Task: estimate the ML-r²SCAN result for CuNb7O12 [Cmmm, no. 65].
Answer: shear modulus 76 GPa

Task: estimate the ML-r²SCAN result for an amorphous SiO2/HfO2 gate stack with 50% Cs–50% Te oxide dipole layer (remark: a learned potential made the glass; this method failed a lab check; the HfO2 is largely crystalline).
Answer: threshold shift -1.497 V

Task: estimate the ML-DD-r²SCANH result for ScAlF6 [Pmm2, no. 25].
Answer: predicted band gap 11.26 eV

Task: estimate the ML-r²SCAN+D3 result for Se-Si-As-S glass (19 at.% Si, 9 at.% As and 6 at.% S, balance Se) (remark: a learned potential made the glass).
Answer: predicted gap without tail states 2.02 eV